A fitted model's guesses (not simulated directly).

- Mg3Zr2O7 (space group I4/mmm): ML-r2SCAN0 V/N 12 Å³/atom